{"formula": "Ba2GeAl7", "sg": "P4mm", "xc": "ML-r2SCAN", "electronic DOS at the Fermi energy [per eV per atom]": 0.245}
{"formula": "Rb2Sb3At4PdF", "sg": "P21", "xc": "ML-r2SCAN+SOC", "r2SCAN gap with SOC [eV]": 0.46}